Surrogate-model predictions

When a cubic LaS(100)/monoclinic TiO(20-1) stack is calculated with ML-r2SCAN+rVV10, the W_sep is 1.1 J/m2.